ML estimates for known or invented materials (not first-principles results).

[ML-HSE] rhombohedral ZnNiO₂(011̄2) slab (R3̄m, no. 166), from the bulk band edges: E_vac − E_VBM = 6.54 eV
[ML-r²SCAN] Sr2Ir(OAg)8 (P21/c), (100) surface, from the bulk band edges: E_vac − E_VBM = 4.61 eV